Rough figures, taken from calculations and perturbed at random

4H-SiC, complex of substitutional phosphorus on the carbon sublattice and the silicon vacancy by approximate HSE06 (remark: P_C–v_Si(0) can rearrange into a lower defect; P_C–v_Si can rearrange into a lower defect; v_Si can rearrange into a lower defect) → neutral binding energy 4.48 eV
monoclinic HfO2, S_O-W_Hf pair by approximate HSE06 (remark: a level of S_O–W_Hf may be missing) → reaction energy gain for S_O(0) + W_Hf(+1) → S_O–W_Hf(+1) 0.95 eV
wurtzite AlN (space group P63mc), Be on Al's site next to Ti on Al's site by approximate HSE06 → binding energy (positive if they attract) (Be_Al(-1) + Ti_Al(-1) → Be_Al–Ti_Al(-2)) -0.53 eV
diamond cubic Si, substitutional In on the Si sublattice paired with P on the Si site by approximate HSE06 → binding energy with the Fermi level at mid-gap 0.99 eV
zinc-blende GaAs (space group F-43m), one Cu atom in place of a host Ga atom directly beside substitutional Si on the Ga site by approximate HSE06 (remark: at or just beyond a band edge in HSE06) → E(+1/0) − E_VBM 0.15 eV
AlAs (space group F-43m), S migration by the interstitial mechanism, zinc-blende, charge 0 by approximate HSE06 → hopping barrier for long-range diffusion (in all three dimensions) 1.26 eV
ZrSiO4, Hf interstitial carrying total charge +2, zircon-type by approximate r2SCAN (remark: In r2SCAN a form with the displaced host atom further from the guest, or the host further rearranged, lies up to 0.1 eV below the lowest compact form) → migration barrier (along [0 0 1]) 0.78 eV
crystalline InGaZnO4, with Ga and Zn ordered in rows, nearest-neighbour pair of a single Zn atom replacing Ga and the Si-on-Ga substitution by approximate HSE06 → binding energy (positive if they attract) (Si_Ga(+1) + Zn_Ga(0) → Si_Ga–Zn_Ga(+1)) 0.11 eV
wurtzite GaN (space group P63mc), first-neighbour pair formed by Mg on the Ga sublattice and the Ga vacancy by approximate HSE06 (remark: Mg_Ga–v_Ga(+2) can rearrange into a lower defect; the host may rearrange around Mg_Ga–v_Ga(+2); the host may rearrange around Mg_Ga–v_Ga(+1); Mg_Ga–v_Ga can rearrange into a lower defect) → E(+2/+1) − E_VBM 0.41 eV
litharge-type SnO, In replacing a Sn atom next to a N_O substitution by approximate HSE06 → binding energy for all-neutral constituents -0.11 eV
ZnSe (space group F-43m), interstitial He atom carrying total charge 0, zinc-blende by approximate HSE06 → kinetic barrier to long-range diffusion (in all three dimensions) 0.06 eV
periclase (MgO), Ga on the Mg sublattice and the Na_Mg substitutional defect side by side by approximate HSE06 → complex binding energy with E_F at the conduction band's bottom -0.38 eV
zinc-blende GaSb (space group F-43m), nearest-neighbour pair of a single Ga vacancy and a single Si atom replacing Sb by approximate HSE06 (remark: Si_Sb–v_Ga can rearrange into a lower defect) → binding energy for E_F pinned at mid-gap -0.51 eV
bulk 2H-MoS2, Pd interstitial [0] by approximate HSE06 → migration barrier (within the (0 0 1) plane) 0.24 eV
HfZrO4 (space group Pc), Ta replacing a Hf atom paired with an Y_Hf substitution, an ordered alloy by approximate HSE06 → energy lowering upon pairing, Ta_Hf(+1) + Y_Hf(0) → Ta_Hf–Y_Hf(+1) 0.07 eV
alpha-Al2O3 (space group R-3c), nearest-neighbor pair of Zr substituting for Al and Ga substituting for Al by approximate HSE06 → +1/-1 ionization level above the VBM 5.31 eV
ZrN (space group Fm-3m), mobile interstitial O, rock-salt by approximate r2SCAN → kinetic barrier to long-range diffusion (in all three dimensions) 2.19 eV
hexagonal La2O3, complex of N in place of one O atom and an Y atom occupying a La site by approximate HSE06 → binding energy at E_F = mid-gap 0.15 eV
zinc-blende InP, single Zn atom replacing In in the first coordination shell of the Zn_In substitutional defect by approximate HSE06 (remark: the host may rearrange around Zn_In–Zn_In(0)) → binding energy (positive if they attract) (between neutral defects) 0.09 eV
monoclinic ZrO2 (space group P21/c), Nb at a site normally held by Zr and a single Si atom replacing Zr on neighbouring sites by approximate HSE06 → (0/-1) level measured from the valence band maximum 4.96 eV
β-Ga2O3, Ti in interstitial configuration in charge state +2 by approximate r2SCAN (remark: In r2SCAN a form with the displaced host atom further from the guest, or the host further rearranged, lies up to 0.2 eV below the lowest compact form; In r2SCAN, at the highest saddle, a mostly filled level lies 0.21 eV above the host's conduction edge, so with that method's gap the defect may not hold this charge there; The program warned of excitonic_instability at the lowest form or on the highest hop, so an electronic state may not be the lowest; At the highest saddle the closed shell isn't the lowest electronic state) → hopping barrier for long-range diffusion (along [0 0 1]) 0.92 eV
NiSi2 (space group Fm-3m), Re migration by the vacancy mechanism, fluorite-type, on Ni's site, paired with a vacancy of Ni by approximate r2SCAN (remark: The final single points moved r2SCAN's barrier by +0.30 eV, so it depends on the k-points, or on which electronic state a run finds; In r2SCAN the search met a form with two or more host atoms on other elements' sites, 2.6 eV under the path's top; The r2SCAN search in 96 sites also met a path whose top is at only about 2.8 eV) → migration barrier (in all three dimensions) 4.55 eV
BN (space group F-43m), V_N defect paired with the B monovacancy at nearest-neighbour distance by approximate HSE06 (remark: v_B(-3) may not be converged; v_N can rearrange into a lower defect) → fixed-charge binding energy for v_B(-3) + v_N(+1) → v_B–v_N(-2) 4.01 eV
low quartz (SiO2), P substituting for Si next to P replacing a Si atom by approximate HSE06 (remark: the host may rearrange around P_Si–P_Si(0); the host may rearrange around P_Si–P_Si(-2)) → transition level above valence band (0/-2) 6.96 eV